- Fe2Pt3Cu (space group P4/mmm): ML-r²SCAN ρ × λ (best axis) 7.2 ×10⁻¹⁶ Ω m²
- PtCu4Ag3 (space group P-4): ML-r²SCAN ρ × λ (best axis) 10.9 ×10⁻¹⁶ Ω m²
- Ta2RuPt6 (space group C2/m): ML-r²SCAN ρ × λ (best axis) 13.1 ×10⁻¹⁶ Ω m²
- LiZrSi (space group P4/nmm): ML-r²SCAN ρ × λ (best axis) 14.7 ×10⁻¹⁶ Ω m²
- Ba4Sr4Mg (space group I4/m): ML-r²SCAN ρ × λ (best axis) 37.5 ×10⁻¹⁶ Ω m²
- Ba3Cu4Ga2 (space group C2/m): ML-r²SCAN ρ × λ (best axis) 17.2 ×10⁻¹⁶ Ω m²
- NiPd6Li2 (space group P-4m2): ML-r²SCAN ρ × λ (best axis) 10.2 ×10⁻¹⁶ Ω m²
- Sb3Pd2Ga4 (space group C2/m): ML-r²SCAN ρ × λ (best axis) 15.3 ×10⁻¹⁶ Ω m²
- YAgAuC2 (space group I-4m2): ML-r²SCAN ρ × λ (best axis) 13.4 ×10⁻¹⁶ Ω m²
- Sc5Ru4In (space group P4/m): ML-r²SCAN ρ × λ (best axis) 10.7 ×10⁻¹⁶ Ω m²
- Zr5Pd9Si7 (space group Amm2): ML-r²SCAN ρ × λ (best axis) 29.9 ×10⁻¹⁶ Ω m²
- AgTe5 (space group Cmm2): ML-r2SCAN+rVV10 ρ × λ (best axis) 12.0 ×10⁻¹⁶ Ω m²